{"compound": "Sr4B4IN6Cl", "space_group": "#2", "method": "ML-r²SCAN", "ε_s": 8.8}